crystal & symmetry & theory & remark & predicted energy band gap [eV] \\
\hline
triclinic C10H13BiO3 & P-1, No. 2 & ML-DFT-HSE06 & - & 4.43 \\
monoclinic Hf4Be2Nb8AgS16 & C2/m, No. 12 & ML-DFT-HSE06 & - & 0.00 \\
monoclinic KGaV2O7 & P21/c, No. 14 & ML-DFT-HSE06 & - & 4.55 \\
tetragonal RbKPo & P4/nmm, No. 129 & ML-DFT-HSE06 & - & 2.13 \\
YAcH6 & R-3m & ML-DFT-HSE06 & - & 1.23 \\
triclinic LiCo2AuO6 & P1, No. 1 & ML-DFT-HSE06 & - & 1.99 \\
tetragonal GdLu2Al5O12 & I-42d, No. 122 & ML-DFT-HSE06 & - & 6.43 \\
cubic NaCaIrH6 & F-43m, No. 216 & ML-DFT-HSE06 & - & 4.78 \\
tetragonal Li5CoN4 & P4/m, No. 83 & ML-DFT-HSE06 & - & 1.14 \\
Rb3LaCu4Te3Se2 & Pm & ML-DFT-HSE06 & - & 1.67 \\
hexagonal Co3SrO8 & P63mc, No. 186 & ML-DFT-HSE06 & - & 1.90 \\
Li2PdS8O26 & P21/c & ML-DFT-HSE06 & - & 3.82 \\
Hf(TeO3)2 & R-3 & ML-DFT-HSE06 & - & 4.73 \\
tetragonal W6IrC4 & P42/nmc, No. 137 & ML-DFT-HSE06 & - & 0.00 \\
CuAlSiO4 & R3c & ML-G0W0 with spin-orbit coupling & - & 4.80 \\
ZnSi6P2 & I41/amd & ML-G0W0 with spin-orbit coupling & - & 0.90 \\
triclinic CuAuF5 & P-1, No. 2 & ML-DFT-HSE06 & - & 3.42 \\
monoclinic Ho2OsAs2 & C2/m, No. 12 & ML-DFT-HSE06 & 4f levels left out & 0.00 \\
monoclinic BeSiN2 & P21, No. 4 & ML-DFT-HSE06 & - & 6.23 \\
Yb2PtO4 & P21/c & ML-DFT-HSE06 & - & 2.16 \\
orthorhombic NiGeN2 & Pna21, No. 33 & ML-DFT-HSE06 & - & 2.70 \\
MnTi7Si8O28 & P1 & ML-DFT-HSE06 & - & 1.62 \\
Ga2SiTe & I-42d & ML-GW (G0W0@HSE06) & - & 1.64 \\
monoclinic K5AgBr6 & C2/m, No. 12 & ML-DFT-HSE06 & - & 4.61 \\
Rb2RuBr2F4 & Fmmm & ML-DFT-HSE06 & - & 2.17 \\
orthorhombic Mg4InPTe4 & Cmc21, No. 36 & ML-DFT-HSE06 & - & 2.52 \\
Rb2ZrGe2O7 & Cmm2 & ML-DFT-HSE06 & - & 5.57 \\
triclinic GaGeCN & P-1, No. 2 & ML-DFT-HSE06 & - & 2.66 \\
triclinic LiScHf5Zr14O39 & P1, No. 1 & ML-DFT-HSE06 & - & 2.08 \\
BiP3O9·5H2O & P-1 & ML-DFT-HSE06 & - & 6.32 \\
triclinic CsZn4In5Se12 & P1, No. 1 & ML-DFT-HSE06 & - & 1.98 \\
orthorhombic Cs2Cd2O3 & Pnna, No. 52 & ML-DFT-HSE06 & - & 2.36 \\